Estimates, from a fitted model

For each compound: ML-estimated energy gap [electron volts]; ML-estimated high-frequency relative permittivity; ML-estimated enthalpy of formation from the elements [eV/at.]
SnNi2S4 is 0.9 9.9 -0.50
FeSi2Te3Se2 is 1.3 9.0 -0.30
In1.92Cu0.08Se2.8 is 1.5 7.0 -0.61
Cd3Gd2(PO4)4 is 5.1 3.16 -2.7
hexagonal FeHg4O5 (P63mc, hexagonal) is 1.8 5.7 -0.73
Pb0.1Sn0.9Se0.09Te0.91 is 0.17 41.3 -0.31
CaZnTe0.98Mo0.02O is 2.6 6.0 -1.8
CsHf0.21W1.79O6 is 3.4 4.06 -2.4
ZnAg2SiTe4 is 1.6 8.4 -0.24
CdSeI is 2.3 6.3 -0.53
SrLaRbS3 is 3.7 4.34 -2.2
Li2In2TeS3 is 2.8 5.00 -1.0
Cd2AsH12C4Cl5 is 4.2 2.91 -0.34
Cs3Bi2I1.5Br4.5Cl3 is 2.3 4.18 -1.4
Cu3Sb0.9Bi5.1S10I is 0.9 11.6 -0.36
LaMoN3 is 1.1 11.9 -1.0
RbB3As2S10 is 2.7 4.75 -0.51
CaY2CoO5 is 2.5 4.02 -3.2
Li3Cu3SbCl14 is 2.2 3.31 -1.2
CsAu3Se1.92S0.08 is 2.0 6.1 -0.41
PAg(TeO4)2 is 3.0 3.88 -1.4
Cs2Sn3Sb1.92B0.08Se10 is 1.6 7.3 -0.58
LiSi2 is 0.77 13.7 -0.12
Mg3Al3GaSi3P10 is 2.2 7.7 -0.60